# Machine-learning estimates for possibly hypothetical materials

compound  symmetry  system  functional  remark  (0/-) thermodynamic transition level above the valence band edge [eV]
CsGaTeSe  Cc  Te vacancy  ML-DFT-HSE06  further charges may be stable  1.96
Cu₂HgGeS₄  #31  phosphorus at the sulfur position  ML-DD-RSH-CAM  further charges may be stable  0.87
Sc₂C₂O₇  #11  nitrogen at the oxygen position  ML-DFT-HSE06  further charges may be stable  2.52
Ba₂ZnSi₂O₇  #15  potassium at the barium position  ML-r2SCAN with HSE06 band edges  further charges may be stable  1.35
LiLa₃PaSiNi₂S₁₀  #11  sulfur antisite on the nickel site  ML-DFT-HSE06  further charges may be stable  0.87
Ba₂SrO₃  #71  potassium at the barium position  ML-r2SCAN with HSE06 band edges  further charges may be stable  0.41
Ir2Ge3Te3  R3  As on Te's site  ML-r2SCAN with HSE06 band edges  further charges may be stable  0.00
Rb₂S₂  #189  arsenic at the sulfur position  ML-DD-RSH-CAM  further charges may be stable  3.22
Th₃UN₆  #148  nitrogen antisite on the uranium site  ML-DFT-HSE06  further charges may be stable  1.31
MgPO4  P4/nmm  P vacancy  ML-DFT-HSE06  further charges may be stable  2.46
ZrO₂  #62  niobium at the zirconium position  ML-DFT-HSE06  further charges may be stable  4.33
InNbS₄  #82  native niobium interstitial  ML-r2SCAN+rVV10 with HSE06 band edges  further charges may be stable  2.12